| Compound | Symmetry | Functional | Remark | Result |
|---|---|---|---|---|
| TiAl(101) on YF3(001) (β-YF3 structure) | - | ML-r2SCAN+rVV10 | this method failed a lab check | reversible work per unit area to separate the interface into two free surfaces 0.93 J m⁻² |
| MnSb2S4 | C2/m | ML-r2SCAN+rVV10 | - | hole effective mass m_h* 1.42 m0 |
| amorphous As77Sc23 oxynitride with 27% N | - | ML-DFT-r2SCAN | a learned potential made the glass | estimated electronic band gap taking tail states into account 2.67 eV |
| amorphous N42Mg42Al16 oxide | - | ML-r2SCAN+rVV10 | a learned potential made the glass | ΔE_f -2.23 eV per atom |